Values estimated by a neural network for materials that may not exist (not calculations).

Formula, Symmetry, System, Functional, Specific surface energy [J m-2]
AuLaRh, F-43m, (111) facet, ML-r²SCAN, 0.87
Sb2Y3, R-3, (10-10) facet, ML-r²SCAN, 0.88